Approximate values from a learned model for known or invented materials (not simulated directly).

According to ML-r²SCAN+rVV10, orthorhombic VOCl<sub>3</sub> [Pnma] has a shear wave velocity of 1.63 km s⁻¹.
At the ML-DFT (r2SCAN) level, rhombohedral Lu<sub>6</sub>RuO<sub>12</sub> [R-3] shows a shear wave velocity of 2.63 km s⁻¹.
At the ML-DFT (r2SCAN) level, tetragonal Ti<sub>2</sub>CoCu [P4/mmm] shows a shear wave velocity of 3.14 km s⁻¹.
According to ML-DFT (r2SCAN), tetragonal Li<sub>3</sub>Gd<sub>2</sub>B<sub>3</sub>TeO<sub>8</sub> [I4/mmm] has a shear wave velocity of 3.06 km s⁻¹.
At the ML-DFT (r2SCAN) level, monoclinic Y<sub>4</sub>V<sub>3</sub>F<sub>6</sub> [C2/m] shows a shear wave velocity of 2.80 km s⁻¹.
At the ML-r²SCAN+rVV10 level, Ti2VS6 [P-1] shows a shear wave velocity of 2.79 km s⁻¹.
At the ML-DFT (r2SCAN) level, Sc2BC [Cmcm] shows a shear wave velocity of 5.24 km s⁻¹.
At the ML-DFT (r2SCAN) level, Zn2PdO4 [P4122] shows a shear wave velocity of 3.06 km s⁻¹.
At the ML-DFT (r2SCAN) level, tetragonal Sc<sub>4</sub>NiAu<sub>3</sub>Pb<sub>4</sub> [I-42m] shows a shear wave velocity of 1.95 km s⁻¹.
According to ML-DFT (r2SCAN), hexagonal Rh<sub>7</sub>Ag<sub>5</sub>B<sub>3</sub> [P6<sub>3</sub>mc] has a shear wave velocity of 2.31 km s⁻¹.
At the ML-DFT (r2SCAN) level, tetragonal SrAlSiF [P4/nmm] shows a shear wave velocity of 3.21 km s⁻¹.
At the ML-r²SCAN+rVV10 level, orthorhombic BaHgS<sub>2</sub> [Pnma] shows a shear wave velocity of 1.69 km s⁻¹.